# ML estimates (not simulated directly)

Compound; Space group; Functional; Remark; Result
Ag1 Mg2 Pd1 Tb2; Cm, #8; ML-r2SCAN meta-GGA; -; Fermi-surface rms average of vF 3.71 ×10⁵ m/s
amorphous Ti53Zr36Hf11 oxide; -; ML-r2SCAN+rVV10; a learned potential made the glass; average cation coordination 6.14